Surrogate-model predictions

[ML-estimated r²SCAN+rVV10] NaCl(110) [Fm3̄m] grown on KF(100) [Fm3̄m]: work of separation = 0.35 J/m²
[ML-estimated r²SCAN+rVV10] MgGeAs₂(110) [I4̄2d] grown on Al₂O₃(0001) [R3̄c]: work of separation = 1.02 J/m²
[ML-estimated r²SCAN+rVV10] Mo₂N(100) [I4₁/amd] grown on AgLaOS(001) [P4/nmm] (remark: this method failed a lab check: work of separation): work of separation = 1.83 J/m²
[ML-estimated r²SCAN+rVV10] GdSb(100) [Fm3̄m] grown on SnS₂(0001) [P3̄m1] (remark: this method failed a lab check: work of separation): work of separation = 1.25 J/m²
[ML-estimated r²SCAN+rVV10] BaWO₄(101) (scheelite type) covered by La(111) (remark: this method failed a lab check: a work of adhesion's change between two substrates): work of separation = 0.86 J/m²
[ML-estimated r²SCAN+rVV10] NbSe₂(0001) [P6₃/mmc] grown on PdAs₂(100) [Pa3̄]: work of separation = 0.69 J/m²
[ML-estimated r²SCAN+rVV10] Nb₅Se₄(100) [I4/m] grown on LiTl(100) [Pm3̄m]: work of separation = 0.71 J/m²
[ML-estimated r²SCAN+rVV10] R-3 Ba2BiSbO6(01-12) on I-42d MgSiAs2(101): work of separation = 1.46 J/m²